Al2Pa [I41/amd, No. 141] / ML-DFT-r2SCAN (remark: without LO-TO splitting) / top zone-centre optical mode: 344 1/cm
ScBi3O6 [R-3, No. 148], (14-50) surface / ML-r2SCAN+rVV10 / surface formation energy: 0.5 J/m^2
ScSbO4 [I41/amd, No. 141], (110) surface, from the bulk band edges / ML-DFT-r2SCAN / ionisation energy: 8.2 eV
Sn3GaTlBa3O11 [C2/c, No. 15] / ML-DFT-r2SCAN (remark: without LO-TO splitting) / top zone-centre optical mode: 746 1/cm
amorphous Co40Ta37Y23 oxide / ML-DFT-r2SCAN (remark: a learned potential made the glass) / zero-frequency dielectric constant: 18
C8H8N2O4 [P-1] / ML-r2SCAN+rVV10 / effective mass of a hole (m*_h): 7 m_0
La2YRhO6 [P21/c] / ML-r2SCAN+rVV10 / estimated VBM–CBM gap: 2.2 eV
AlSb0.5As0.5/Ga0.1875Al0.8125P heterojunction, (001) orientation, at the in-plane lattice constant of GaSb / ML-HSE06 + spin-orbit coupling (remark: this method failed a lab check) / ΔE_v (AlAs0.5Sb0.5 relative to Al0.8125Ga0.1875P): 0.3 eV
Ga2ZnPt2 [P-3m1, No. 164], (20-21) surface / ML-DFT-PBEsol / WF: 4.5 eV
NbC(001)/Fe(110) interface / ML-r2SCAN+rVV10 (remark: this method failed a lab check) / work of separation: 3.3 J/m^2
VN(100)/1L-MoSi2N4 junction / ML-r2SCAN+rVV10 / work of separation without relaxation: 0.4 J/m^2
VSe2/1L-BiOCl junction / ML-r2SCAN+rVV10 / work of separation without relaxation: 0.2 J/m^2
Zn3BeS4 [I-42m], Pt on Zn's site / ML-r2SCAN with HSE06 band edges (remark: further charges may be stable) / transition level ε(0/−) measured from the VBM: 2.1 eV
CaHfIrO6 [P-31c] / ML-DFT-r2SCAN / ε(0): 19
GaP0.625As0.375/Al0.375In0.625P heterojunction, (001) orientation, at the in-plane lattice constant of GaAs / ML-HSE06 + spin-orbit coupling (remark: this method failed a lab check) / ΔE_v (GaAs0.375P0.625 relative to In0.625Al0.375P): 0.4 eV
Au (gold), dilute Cu solute / ML-DFT-r2SCAN / solution enthalpy referenced to the pure solute element: 0.0 eV